These calculated values have been blurred a little, so none is exact

With approximate HSE06, we obtain for a H_i interstitial beside Ti in place of one Al atom in α-Al2O3 a binding energy (positive if they attract) (Ti_Al(+1) + H_i(+1) → Ti_Al–H_i(+2)) of -0.25 eV. With approximate HSE06, we obtain for a nearest-neighbor pair of N in place of one C atom and Be on the C site in cubic diamond (C) a binding energy of the -1 complex of 4.35 eV. With approximate HSE06, we obtain for hafnium replacing a silicon atom paired with hafnium in place of one silicon atom in β-Si3N4 a binding energy (positive if they attract) (between neutral defects) of -0.03 eV. With approximate HSE06, we obtain for the As_N substitutional defect next to Mn on the Ga sublattice in alpha-GaN a binding energy when E_F lies at mid-gap of 0.88 eV.